Estimates, from a fitted model

# ML-estimated enthalpy of formation [eV/atom]; ML-estimated thermal conductivity λ [W m⁻¹ K⁻¹]; ML-estimated volume per atom V₀ [Å³]; ML-estimated Debye temperature [K]; ML-estimated coefficient of thermal expansion [ppm/K]
SeI4: 0.03, 0.62, 40, 103, 43
SrPt2O3: -1.4, 5.6, 14.1, 282, 9
Ag₈GeO₆: -0.51, 0.96, 15.1, 196, 12
Au₃Zr (P6₃/mmc): -0.55, 29.8, 17.7, 221, 12
Ga₂Ba₃O₆: -2.7, 1.97, 16.9, 314, 12
Si₂Pd: -0.33, 29.5, 15.4, 353, 11
CsBrO2F2: -1.2, 0.61, 21, 155, 49
TeF₂: -1.7, 1.89, 18.1, 200, 23
Ir0.5025C0.1675Se2: -0.21, 2.25, 23, 198, 14
SeCl2 (P3221): -0.35, 1.26, 29, 135, 37
Ni₃CeI₉: -0.67, 0.85, 34, 122, 24
Cu2V2S7: -0.67, 2.05, 18.5, 291, 12
MnEr: -0.06, 8.8, 21, 233, 14
Au₂In₂Zn₆S₅Cl₁₄: -1.0, 0.79, 25, 177, 19
SmH3S3: -1.0, 1.45, 15.9, 280, 17
Li₄Si₄Ga₆O₁₉: -2.7, 5.5, 11.1, 553, 7.1
Ag₃SbSe₃: -0.18, 0.258, 24, 116, 17
MoRh: -0.19, 70, 14.4, 453, 7.5
FeTmDyS₄: -1.8, 1.39, 21, 287, 10
IF: -0.9, 1.21, 25, 138, 42
As₂N: 0.15, 9.1, 18.4, 294, 18
SrCe₀.₉Pr₀.₁O₂.₉₇₅ (Pnma): -3.5, 2.89, 15.7, 401, 9
Co₂Te₃ (P3̄1c): -0.20, 6.9, 21, 247, 14
Ni₀.₂₅Ba₀.₇₅F₂ (P4₂/mnm): -3.7, 2.04, 15.8, 311, 18